At the ML-r2SCAN meta-GGA level, LaAuO3 [Pbcm] shows an optical permittivity ε_opt of 5.31.

According to ML-r2SCAN meta-GGA, monoclinic Ti7PdGe16O48 [P2, #3] has an ε∞ (r2SCAN) of 4.12.

According to ML-HSE06 hybrid DFT, Zn6Cr3Bi4P12O45 [P-1] has an optical permittivity ε_opt of 3.25.

At the ML-r2SCAN meta-GGA level, triclinic Ga7AgSi8O28 [P1, #1] shows an optical permittivity ε_opt of 3.71.

At the ML-HSE06 hybrid DFT level, rhombohedral barium fluorotitanate [R-3, #148] shows an optical permittivity ε_opt of 2.44.

According to ML-r2SCAN meta-GGA, BaIn2O4 [Cmcm] has an ε∞ (r2SCAN) of 4.45.

According to ML-HSE06 hybrid DFT, Y4TiO4S4 [C2/m] has an optical permittivity ε_opt of 5.75.

At the ML-r2SCAN meta-GGA level, C22H22N4 [P-1] shows an optical permittivity ε_opt of 3.06.

At the ML-r2SCAN meta-GGA level, triclinic Sc7Lu2BN10 [P-1, #2] shows an ε∞ (r2SCAN) of 9.1.

According to ML-HSE06 hybrid DFT, hexagonal In2Cs2SeO3 [P63/mmc, #194] has an optical permittivity ε_opt of 4.10.

At the ML-r2SCAN and HSE06 level, monoclinic Gd5O10S2Br3 [C2/m, #12] shows an optical permittivity ε_opt of 3.66.

At the ML-HSE06 hybrid DFT level, orthorhombic MnCaGe2O7 [Cmme, #67] shows an optical permittivity ε_opt of 4.15.

At the ML-r2SCAN and r2SCAN+rVV10 level, monoclinic IrSbSe [Cm, #8] shows an optical permittivity ε_opt of 15.9.

At the ML-HSE06 hybrid DFT level, Cu2TaSbO8 [P1] shows an optical permittivity ε_opt of 6.26.

At the ML-r2SCAN meta-GGA level, orthorhombic Li2B2S5 [Cmcm, #63] shows an optical permittivity ε_opt of 3.75.

At the ML-r2SCAN meta-GGA level, triclinic gallium orthovanadate [P-1, #2] shows an optical permittivity ε_opt of 3.97.